Output of a DFT surrogate for real and hypothetical materials

Task: estimate the ML-HSE06 on a learned potential's paths result for vacancy-mediated Ba self-diffusion in BaSrGeSe4 (space group P2_1/m) (ion charge: 1, path: the easiest).
Answer: E_m 0.9 eV